Estimated by a model fitted to DFT

Compound & Case & Method & Remark & Donor ionization energy (+/0) [eV] \\
\hline
baddeleyite-type hafnium dioxide & Hf-site Re complexed with a Cu interstitial & estimated HSE06 hybrid DFT & shallow levels aren't counted & 1.34 \\